Properties predicted by machine learning for materials that may not exist (not simulated directly)

Within ML-r²SCAN+rVV10, the (110) facet of BiPbSr3 (space group C2/m, monoclinic) is found to have a work function of 2.7 eV.

Within ML-HSE06 + SOC, the AlSb/GaP interface, coherently strained to (001)-oriented GaAs0.8125P0.1875 (remark: this method failed a lab check) is found to have a valence band offset Ev(first layer) − Ev(second layer) of 1.0 eV.

Within ML-r²SCAN with HSE06's shift, amorphous lanthanum hafnium zirconium oxide (La0.58Hf0.38Zr0.04O1.71) (remark: a learned potential made the glass; this method failed a lab check) is found to have an estimated E_Tauc of 5.3 eV.

Pm-3m ScAl3(110) on P3121 GaPO4(10-10), fit 3 was studied in ML-r²SCAN+rVV10 with HSE06 band edges (remark: this method failed a lab check), where its electron Schottky barrier equals 0.6 eV.

Within ML-r²SCAN+rVV10 on a learned potential's paths, S diffusing interstitially in BSeS (space group P-1, triclinic) (ion charge: -2, path: the easiest) is found to have a migration barrier Em of 0.6 eV.

Within ML-DFT-r2SCAN, Cu4Ni3Hf2 (space group C2/m, monoclinic) is found to have a ħω_p of 3.7 eV.

Within ML-r²SCAN+rVV10 with HSE06 band edges, HfSiO4(100) (I41/amd)/AlAs(110) (F-43m), fit 2 is found to have a valence band offset Ev(film) − Ev(substrate) of -4.1 eV.

Within ML-r²SCAN+rVV10, Rb7TlTe4 (space group R-3m) (remark: without LO-TO splitting) is found to have a highest phonon wavenumber at q = 0 (without LO–TO splitting) of 120 cm⁻¹.